Estimates for ideal, clean interfaces

fcc Cu (111)/rhombohedral NaTmS2 (0001) interface by estimated r2SCAN+rVV10 (remark: this method failed a lab check: work of separation) -> work of separation (WoS) 0.42 J m-2
antifluorite Ir2P (111)/orthorhombic K2PtS2 (011) interface by estimated r2SCAN+rVV10 (remark: this method failed a lab check: work of separation) -> work of separation (WoS) 1.14 J m-2
Ca(001) on MoSi2(001) (molybdenum disilicide structure) by estimated r2SCAN+rVV10 (remark: this method has passed no lab check, and failed one on pairs that react) -> interfacial cleavage energy 2.49 J m-2
Zn (0001)–B-terminated aluminium diboride-type YB2 (0001) interface by estimated r2SCAN+rVV10 (remark: this method has passed no lab check, and failed one on pairs that react) -> interfacial cleavage energy 2.75 J m-2
hexagonal FeSn (20-21)/body-centered cubic V (110) interface by estimated r2SCAN+rVV10 -> work of separation (WoS) 3.53 J m-2
tetragonal FeNi (001)/NaCl-type LaBi (100) interface by estimated r2SCAN+rVV10 -> work of separation (WoS) 1.71 J m-2
SiO2 (001) (P4_32_12)/tetragonal BaSe3 (001) interface by estimated r2SCAN+rVV10 -> work of separation (WoS) 1.92 J m-2
hexagonal Cd (0001)/hexagonal BN (0001) interface by estimated r2SCAN+rVV10 (remark: this method failed a lab check: work of separation) -> work of separation (WoS) 0.35 J m-2